Compound	Method	Remark	Energy of formation ΔE_f [eV atom⁻¹]
a-Ge4Te58Se38 (at.%)	ML-r²SCAN+rVV10	a learned potential made the glass	0.08